Machine-learning estimates, not calculations

surrogate HSE06 predicts that W on Al's site next to a vacancy of Al in α-Al2O3 (remark: shallow levels aren't counted) has a 0/-1 thermodynamic level (from VBM) of 3.56 eV.